Surrogate-model predictions

Fmmm Cs2P3(111) on Fm-3m BaS(100) by ML-predicted r²SCAN+rVV10 → interfacial work of separation 0.27 J m⁻²
P63mc cadmium selenide (0001)B on a P-3m1 SrMg2As2 (0001) substrate by ML-predicted r²SCAN+rVV10 → interfacial work of separation 0.93 J m⁻²
Pm-3m SrTl (100) on a Cmc21 Bi2GeO5 (110) substrate by ML-predicted r²SCAN+rVV10 (remark: this method failed a lab check: work of separation) → interfacial work of separation 2.1 J m⁻²
I4/mmm indium (001) on a P4/mcc niobium tetratelluride (110) substrate by ML-predicted r²SCAN+rVV10 → interfacial work of separation 0.65 J m⁻²